ML estimates (not calculations).

According to ML-r2SCAN, C₁₆H₁₀O₂S [P1̄] (remark: without LO-TO splitting) has a highest phonon wavenumber at q = 0 (without LO–TO splitting) of 3121 cm^-1.

At the ML-r2SCAN level, SrIrF₆ [P4̄2m] (remark: without LO-TO splitting) shows a highest phonon wavenumber at q = 0 (without LO–TO splitting) of 629 cm^-1.